# ML estimates for known or invented materials

ML-r²SCAN run on tetragonal Ta2Pt(100) [P42/mnm] finished: work function = 4.57 eV
ML-r²SCAN run on orthorhombic YTaCo2Sb2(010) [Pmn21] finished: surface energy = 1.55 J/m²
ML-r²SCAN+rVV10 with HSE06 band edges run on monolayer PdS2 on PtTe (remark: this method failed a lab check) finished: electron barrier = 0.83 eV
ML-r²SCAN run on orthorhombic TiIn6SbPd7 [Cmce] finished: estimated band gap = 0.00 eV
ML-r²SCAN run on Y6Al2GaP9 [P63/mmc] finished: estimated band gap = 0.00 eV
ML-r²SCAN+U run on monoclinic Ge2MoO6 [P21/c] finished: estimated band gap = 1.30 eV
ML-r²SCAN run on tetragonal Ru3ZnHf5 [P-4m2] finished: formation energy = -0.54 eV per atom
ML-r²SCAN run on orthorhombic K4LaGaSiGe2O11 [Pna21] finished: electronic permittivity by r2SCAN = 2.83
ML-r²SCAN run on orthorhombic V4W3Se12(100) [Pmm2] finished: work function = 5.18 eV
an ML model of a dielectric-dependent hybrid + SOC run on Ba0.5Ca0.5Zr0.5Hf0.5O3–PbZrO3 heterointerface, (001) orientation, at the in-plane lattice constant of BaSnO3 (remark: this method failed a lab check) finished: electron barrier from the first layer into the second = -1.10 eV
ML-r²SCAN run on monoclinic Pt16ZnSi15 [Cm] finished: shear modulus = 72 GPa
ML-HSE run on triclinic Cs2Rb2U2SnPbS8 [P-1] finished: estimated band gap = 2.04 eV